# ML estimates for real and hypothetical materials

Task: estimate the ML-r²SCAN+rVV10 result for Na3VSeS3 in I-42m (at 300 K).
Answer: κ$_{lat}$ without phonon-isotope scattering 0.7 W/mK

Task: estimate the ML-DFT-r2SCAN result for Ca2MgF6 in P42/mnm (at 300 K).
Answer: κ$_{lat}$ without phonon-isotope scattering 5 W/mK

Q: What does ML-DFT-r2SCAN give for SrCa$_{2}$F$_{6}$ in C2/m (absolute temperature 300 K)?
A: The κ$_{lat}$ without phonon-isotope scattering is 2.6 W/mK.

Q: What does ML-DFT-r2SCAN give for AlSbO4 in I41md (at 300 K)?
A: The κ$_{lat}$ without phonon-isotope scattering is 31 W/mK.

Q: What does ML-DFT-r2SCAN give for Zn$_{2}$VSbO$_{6}$ in R3 (absolute temperature 300 K)?
A: The κ$_{lat}$ without phonon-isotope scattering is 4 W/mK.

Q: What does ML-DFT-r2SCAN give for La$_{2}$Sc$_{4}$Si$_{6}$O$_{21}$ in P2$_{1}$/c (temperature: 300)?
A: The directionally averaged lattice thermal conductivity κ$_{l}$ at room temperature for a monoisotopic composition (Peierls–Boltzmann equation, r2SCAN) is 3.2 W/mK.

Task: estimate the ML-r²SCAN+rVV10 result for BaSr$_{3}$Ti$_{4}$O$_{12}$ in R3m (absolute temperature 300 K).
Answer: κ$_{lat}$ without phonon-isotope scattering 4 W/mK

Task: estimate the ML-DFT-r2SCAN result for Sr$_{2}$Cd(PO$_{4}$)$_{2}$ in R$\bar{3}$m (absolute temperature 300 K).
Answer: κ$_{lat}$ without phonon-isotope scattering 1.6 W/mK

Q: What does ML-DFT-r2SCAN give for Na$_{2}$ThP$_{2}$ in P$\bar{3}$m1?
A: The directionally averaged lattice thermal conductivity κ$_{l}$ at room temperature for a monoisotopic composition (Peierls–Boltzmann equation, r2SCAN) is 4 W/mK.

Task: estimate the ML-DFT-r2SCAN result for Ho$_{3}$GaO$_{6}$ in Cmc2$_{1}$ (temperature: 300).
Answer: directionally averaged lattice thermal conductivity κ$_{l}$ at room temperature for a monoisotopic composition (Peierls–Boltzmann equation, r2SCAN) 6 W/mK

Q: What does ML-DFT-r2SCAN give for CoSbO$_{4}$ in P2/c?
A: The directionally averaged lattice thermal conductivity κ$_{l}$ at room temperature for a monoisotopic composition (Peierls–Boltzmann equation, r2SCAN) is 20 W/mK.

Q: What does ML-DFT-r2SCAN give for Li$_{2}$Mg$_{3}$SnP$_{4}$ in Ibam (temperature: 300)?
A: The directionally averaged lattice thermal conductivity κ$_{l}$ at room temperature for a monoisotopic composition (Peierls–Boltzmann equation, r2SCAN) is 3.0 W/mK.

Task: estimate the ML-DFT-r2SCAN result for spinel Zn$_{2}$SiO$_{4}$ (temperature: 300).
Answer: directionally averaged lattice thermal conductivity κ$_{l}$ at room temperature for a monoisotopic composition (Peierls–Boltzmann equation, r2SCAN) 9 W/mK

Q: What does ML-DFT-r2SCAN give for ThPtPb in F$\bar{4}$3m (absolute temperature 300 K)?
A: The κ$_{lat}$ without phonon-isotope scattering is 5 W/mK.

Q: What does ML-r²SCAN+rVV10 give for YAlSe$_{3}$ in Pnma (temperature: 300)?
A: The directionally averaged lattice thermal conductivity κ$_{l}$ at room temperature for a monoisotopic composition (Peierls–Boltzmann equation, r2SCAN) is 1.8 W/mK.

Task: estimate the ML-r²SCAN+U+rVV10 result for BaCaNiF$_{6}$ in P$\bar{3}$1c (absolute temperature 300 K).
Answer: κ$_{lat}$ without phonon-isotope scattering 2.1 W/mK